Machine-learning estimates, not calculations

## HfZrO4 (space group Pc), first-neighbour pair formed by substitutional N on the O site and the V_Hf defect, an ordered alloy
ML-predicted HSE06 results
remark: shallow levels aren't counted
transition level below conduction band (+1/0): 3.29 eV